# Estimates from a network trained on simulations for materials that may not exist

HfTaNb14 (P-1) by ML-r2SCAN → bulk resistivity at room temperature 40 micro-ohm cm
Ba3SbO6 (P21/c) by ML-r2SCAN → bulk resistivity at room temperature 144 micro-ohm cm
RhB (P63/mmc) by ML-r2SCAN → bulk resistivity at room temperature 7 micro-ohm cm
Ti2SnSi (Im-3m) by ML-r2SCAN → bulk resistivity at room temperature 38 micro-ohm cm
Zn3MnTe2 (Immm) by ML-PBEsol with spin–orbit coupling → bulk resistivity at room temperature 66 micro-ohm cm
YCu2Ge2Pt2 (Cmmm) by ML-PBEsol → bulk resistivity at room temperature 20 micro-ohm cm
V2AuC (R-3m) by ML-r2SCAN → bulk resistivity at room temperature 20 micro-ohm cm
SnOs4Zn3 (P4/mmm) by ML-r2SCAN → bulk resistivity at room temperature 19 micro-ohm cm
Ti2SnC (P63/mmc) by ML-PBEsol with spin–orbit coupling → bulk resistivity at room temperature 14 micro-ohm cm
Na4La3In2Os6 (C2) by ML-r2SCAN → bulk resistivity at room temperature 88 micro-ohm cm
Ta2CO (P63/mmc) by ML-r2SCAN → bulk resistivity at room temperature 33 micro-ohm cm
K3In4Ga4 (Cm) by ML-r2SCAN → bulk resistivity at room temperature 84 micro-ohm cm